In place of calculations or measurements, all entries below give a machine-learned model's estimate of what the named method would yield. Some random noise has been added.

Surrogate HSE06 puts the incremental binding energy (separate cluster and interstitial minus the combined complex, all neutral) for an interstitial Ni atom bound to a dopant-vacancy complex of composition Mg4V in Ge (Fd-3m) at 1.5 eV.
Turning to one Au atom in an interstitial position added to a monovacancy with one Te substituted in its first shell in Si (Fd-3m), the surrogate HSE06 interstitial trapping energy (energy before capture minus energy after, neutral charge states throughout) amounts to 4.5 eV.
Entry for a single Fe interstitial next to the Ta_i defect in germanium: surrogate HSE06 pair binding energy (neutral charge states, negative if unbound) = 1.9 eV.
The surrogate HSE06 functional places the incremental interstitial binding energy for the Li interstitial attached to a monovacancy with three Be substituted in its first shell in Si (remark: all defects neutral) at 1.8 eV.
Next is the S3V cluster in Si (Fd-3m) after capturing Cu at an interstitial site (remark: all defects neutral), where surrogate HSE06 puts the stepwise interstitial binding energy at about 1.9 eV.
In the case of the dopant-decorated vacancy Mg4V in Ge after capturing one O atom in an interstitial position (remark: all defects neutral), the binding energy of the added interstitial from surrogate HSE06 is 5.64 eV.
Using surrogate HSE06, we find that the capture energy (drop in energy on adding one neutral interstitial to the neutral cluster) for the H_i defect added to a vacancy decorated with three P on adjacent substitutional sites in Si (Fd-3m) is 2.9 eV.
In surrogate HSE06, the defect-defect binding energy associated with the Na_Si substitutional defect with a vacancy left by a missing Si atom as its nearest neighbour in SiGe (F-43m) (remark: all defects neutral) is 2.42 eV.
Question: For a single N atom replacing Si and substitutional Ni on the Si site on neighbouring sites in SiGe, ordered as zinc blende (the real alloy is random), what is the binding energy (separated minus paired, all defects neutral) in surrogate HSE06? Answer: about 1.3 eV.
The surrogate HSE06 value of the complex binding energy (sum of the two neutral formation energies minus that of the neutral pair) for a defect pair in SiGe, ordered as zinc blende (the real alloy is random) with the Zn interstitial next to the Zn interstitial is 1.1 eV.
Result for SiGe, ordered as zinc blende (the real alloy is random) with a single C interstitial sitting right next to the Sc-on-Si substitution, surrogate HSE06 level, binding energy (neutral pair relative to its separate neutral parts, positive if bound): about 1.18 eV.
In surrogate HSE06, the binding energy (energy released when two neutral defects form a neutral pair) associated with a complex of a substitutional Se atom and a single Li interstitial at nearest-neighbour separation in silicon is 0.30 eV.
